Estimated by a model fitted to DFT

{"compound": "face-centered cubic Pd (111)/face-centered cubic Ac (110) interface", "method": "surrogate r2SCAN+rVV10", "work per unit area to separate the interface into two free surfaces [J m-2]": 3.85}